A fitted model's guesses for real and hypothetical materials (not simulated directly):

ML-r2SCAN+rVV10 run on Ca2BrClF2 (P4mm), (100)-oriented surface finished: surface energy per unit area = 0.65 J/m²
ML-r2SCAN+rVV10 run on FeMo2Te4 (P1), (1-10)-oriented surface finished: surface energy per unit area = 0.35 J/m²
ML-DFT (r2SCAN) run on Y6HfN6F2 (R-3m), (0001)-oriented surface finished: surface energy per unit area = 0.17 J/m²
ML-r2SCAN+D4 run on Sr3P3N7 (P2/c), (010)-oriented surface finished: surface energy per unit area = 1.08 J/m²
ML-DFT (r2SCAN) run on AlInNi2Ag3Bi3Sb2 (P2/m), (30-1)-oriented surface finished: surface energy per unit area = 0.59 J/m²
ML-r2SCAN+rVV10 run on CuCr2S3Br (R-3m), (10-14) surface finished: surface energy per unit area = 0.76 J/m²
ML-DFT (r2SCAN) run on Mg2(SO4)S (I41/amd), (114) surface finished: surface energy per unit area = 0.48 J/m²
ML-r2SCAN+rVV10 run on KPtBi (P-6m2), (0001)-oriented surface finished: surface energy per unit area = 0.44 J/m²
ML-DFT (r2SCAN) run on MgRhPdCu (F-43m), (110)-oriented surface finished: surface energy per unit area = 1.63 J/m²
ML-r2SCAN+U run on K2FeP2O7 (P-421m), (001) surface finished: surface energy per unit area = 0.39 J/m²
ML-DFT-PBEsol run on LaPd2Sn (Fm-3m), (331)-oriented surface finished: surface energy per unit area = 0.89 J/m²
ML-r2SCAN+rVV10 run on CaSnS2 (I4_1/amd), (100)-oriented surface finished: surface energy per unit area = 0.43 J/m²
ML-DFT (r2SCAN) run on Ta5Ge3 (I4/mcm), (001)-oriented surface finished: surface energy per unit area = 2.11 J/m²
ML-r2SCAN+rVV10 run on CsTlAg6S4 (R-3m), (0001) surface finished: surface energy per unit area = 0.30 J/m²
ML-DFT (r2SCAN) run on In5Ga2BAs8 (P-4), (110)-oriented surface finished: surface energy per unit area = 0.61 J/m²
ML-DFT (r2SCAN) run on Na6(GaO4)(GaO3) (Pc), (010)-oriented surface finished: surface energy per unit area = 0.74 J/m²
ML-DFT (r2SCAN) run on VTaNi4 (P4/mmm), (102)-oriented surface finished: surface energy per unit area = 2.63 J/m²
ML-DFT (r2SCAN) run on OsSb4 (C2/m), (20-1)-oriented surface finished: surface energy per unit area = 0.78 J/m²
ML-DFT (r2SCAN) run on Sn3IrS8 (R-3m), (0001)-oriented surface finished: surface energy per unit area = 0.07 J/m²
ML-DFT (r2SCAN) run on LaIr3 (Pm-3m), (211)-oriented surface finished: surface energy per unit area = 1.19 J/m²
ML-DFT (r2SCAN) run on Ag4In3As(SeO4)8 (C2/m), (31-1)-oriented surface finished: surface energy per unit area = 0.34 J/m²
ML-DFT (r2SCAN) run on Fe3Co4Be7Si (R-3m), (0001)-oriented surface finished: surface energy per unit area = 2.39 J/m²
ML-DFT (r2SCAN) run on ZnAlS2 (P-4m2), (112)-oriented surface finished: surface energy per unit area = 0.51 J/m²
ML-r2SCAN+rVV10 run on CaSb (Fm-3m), (110)-oriented surface finished: surface energy per unit area = 0.60 J/m²